# Neural-network predictions for possibly hypothetical materials (not calculations)

ML-r2SCAN with hybrid band edges run on amorphous Y0.6Mg0.4O1.3 on GaN (remark: a learned potential made the glass; this method failed a lab check) finished: electron barrier height = 1.3 eV
ML-r2SCAN with hybrid band edges run on a-Be0.7In0.3O1.15/1L MoS2 insulator-semiconductor interface (remark: a learned potential made the glass; this method failed a lab check) finished: electron barrier height = 1.3 eV
ML-r2SCAN with hybrid band edges run on a-Al2Zn2O5/InGaAs2 insulator-semiconductor interface (remark: a learned potential made the glass; this method failed a lab check) finished: electron barrier height = 1.6 eV
ML-r2SCAN with hybrid band edges run on a-Nb0.9Sm0.1O2.4/Ge insulator-semiconductor interface (remark: a learned potential made the glass; this method failed a lab check; 4f levels left out) finished: electron barrier height = 1.2 eV